{"compound": "Ca6RhBi2", "space_group": "P-62m", "method": "ML-r2SCAN", "direction-averaged coefficient of linear thermal expansion (CLTE) at 300 K [10⁻⁶/K]": 17.2}
{"compound": "Tl2SnO5", "space_group": "Pnma", "method": "ML-r2SCAN", "electron effective mass m* [mₑ]": 0.146}
{"compound": "amorphous As17S83", "method": "ML-r2SCAN+D3", "remark": "a learned potential made the glass", "formation energy E_f [eV atom⁻¹]": 0.02}
{"compound": "La3CuO5", "space_group": "P21/m", "system": "neutral O vacancy, O-rich", "method": "ML-r2SCAN", "E_f [eV]": 4.98}